Learned estimates of DFT results for real and hypothetical materials (not simulated directly)

the (110) C3N4 surface [I-43d] (from the bulk band edges) was studied in ML-HSE06, where its IP equals 8.83 eV.
the (11-23) BaNiO3 surface [P6_3/mmc] (from the bulk band edges) was studied in ML-HSE06, where its IP equals 6.81 eV.
Within ML-HSE06, the (001) Y2TiN2Se2 surface [I4_1/acd] (from the bulk band edges) is found to have an IP of 6.11 eV.
Within ML-r2SCAN, the (112) ScGeNbO6 surface [Pnc2] (from the bulk band edges) is found to have an IP of 7.81 eV.
the (1110) Cd5TeSe4 surface [I-4m2] (from the bulk band edges) was studied in ML-HSE06, where its IP equals 5.95 eV.
Within ML-HSE06, the (10-1) CuGe(PO4)2 surface [P2_1/m] (from the bulk band edges) is found to have an IP of 9.25 eV.
the (010) C8H7LaO9 surface [P-1] (from the bulk band edges) was studied in ML-HSE06, where its IP equals 7.00 eV.
Within ML-HSE06, the (1-10) CaMn6CuF16 surface [P-1] (from the bulk band edges) is found to have an IP of 7.11 eV.